Rough figures, taken from calculations and perturbed at random.

Using approximate r2SCAN meta-GGA, we find that the migration barrier for 3D diffusion for interstitial cobalt (Co_i) diffusion in zinc-blende BN (No. 216, q=0, unpaired electrons: 1) is 0.80 eV.
Based on approximate r2SCAN meta-GGA, the migration barrier for 3D diffusion for vacancy-assisted diffusion of substitutional silicon on iridium sites in fcc Ir (No. 225) is estimated at 1.61 eV.
Method: approximate HSE06 hybrid DFT; property: migration barrier in the (0 0 1) plane; structure: interstitial platinum (Pt_i) diffusion in tetragonal OSn (No. 129, q=0); value: about 0.62 eV.
For interstitial zinc (Zn_i) diffusion in anatase O2Ti (No. 141, q=+2), approximate HSE06 hybrid DFT gives the migration barrier for 3D diffusion as 1.25 eV.
